# Learned estimates of DFT results for real and hypothetical materials

- cubic In₃KH₃F₇ (space group Im3̄, #204): ML-r2SCAN with spin–orbit coupling spin splitting of the conduction band 0.0 meV
- tetragonal Sr₃Sb₃BrCl₂O₆ (space group P4₂/mmc, #131): ML-r2SCAN with spin–orbit coupling spin splitting of the conduction band 0.0 meV
- orthorhombic AgNaSiF₆ (space group Pbcn, #60): ML-r2SCAN with spin–orbit coupling spin splitting of the conduction band 0.0 meV
- orthorhombic AlP₃O₉ (space group Pban, #50): ML-r2SCAN with spin–orbit coupling spin splitting of the conduction band 0.0 meV
- monoclinic ScAs₃O₉ (space group P2₁/c, #14): ML-r2SCAN with spin–orbit coupling spin splitting of the conduction band 0.0 meV
- BaSbS2F (space group P-1): ML-r2SCAN with spin–orbit coupling spin splitting of the conduction band 0.0 meV
- triclinic PdNd₄O₇ (space group P1̄, #2): ML-r2SCAN with spin–orbit coupling spin splitting of the conduction band 0.0 meV
- tetragonal BeHg₄S₅ (space group I4̄, #82): ML-r2SCAN with spin–orbit coupling spin splitting of the conduction band 0.0 meV